Ag2AlGeLa in P4/nmm, (103) face by ML-r²SCAN -> work function 3.87 eV
film of SrMg2Bi2 (0001) on KSmS2 (0001) by ML-r2SCAN+rVV10 (remark: this method failed a lab check) -> W_sep 0.26 J m⁻²